{"compound": "YFeBr6", "space_group": "#148", "method": "ML-r2SCAN+U", "remark": "without LO-TO splitting", "ω_max(Γ) [cm-1]": 240}
{"compound": "hexagonal monocalcium aluminate", "method": "ML-DFT (r2SCAN)", "remark": "without LO-TO splitting", "ω_max(Γ) [cm-1]": 927}
{"compound": "nickel orthotitanate", "space_group": "#227", "method": "ML-DFT (r2SCAN)", "remark": "without LO-TO splitting", "ω_max(Γ) [cm-1]": 763}
{"compound": "BaSn4Te5", "space_group": "Immm", "method": "ML-r2SCAN+rVV10", "remark": "without LO-TO splitting", "ω_max(Γ) [cm-1]": 144}
{"compound": "Sr3Tm4O9", "space_group": "R32", "method": "ML-hybrid DFT (HSE06)", "remark": "without LO-TO splitting", "ω_max(Γ) [cm-1]": 687}
{"compound": "K2Au2PaTe4", "space_group": "#12", "method": "ML-r2SCAN+rVV10", "remark": "without LO-TO splitting", "ω_max(Γ) [cm-1]": 162}
{"compound": "CaSi4O9", "space_group": "#123", "method": "ML-DFT (r2SCAN)", "remark": "without LO-TO splitting", "ω_max(Γ) [cm-1]": 1209}
{"compound": "Cr3SnIn", "space_group": "#166", "method": "ML-DFT (r2SCAN)", "remark": "without LO-TO splitting", "ω_max(Γ) [cm-1]": 249}
{"compound": "Na2ZrGe2O7", "space_group": "#2", "method": "ML-DFT-PBEsol", "remark": "without LO-TO splitting", "ω_max(Γ) [cm-1]": 892}
{"compound": "Na3Cd2SbO6", "space_group": "#12", "method": "ML-r2SCAN+U", "remark": "without LO-TO splitting", "ω_max(Γ) [cm-1]": 572}
{"compound": "Sr3Fe2O6", "space_group": "#139", "method": "ML-PBE0", "remark": "without LO-TO splitting", "ω_max(Γ) [cm-1]": 652}
{"compound": "AuSc2NpO8", "space_group": "C2/m", "method": "ML-DFT (r2SCAN)", "remark": "without LO-TO splitting", "ω_max(Γ) [cm-1]": 765}
{"compound": "barium metaniobate", "space_group": "#55", "method": "ML-DFT (r2SCAN)", "remark": "without LO-TO splitting", "ω_max(Γ) [cm-1]": 865}
{"compound": "Li3AlS3", "space_group": "C222", "method": "ML-DFT (r2SCAN)", "remark": "without LO-TO splitting", "ω_max(Γ) [cm-1]": 506}
{"compound": "Nd3Sb8Te7P7Se16", "space_group": "#139", "method": "ML-r2SCAN+rVV10", "remark": "without LO-TO splitting", "ω_max(Γ) [cm-1]": 493}
{"compound": "magnesium arsenate", "space_group": "#64", "method": "ML-DFT (r2SCAN)", "remark": "without LO-TO splitting", "ω_max(Γ) [cm-1]": 907}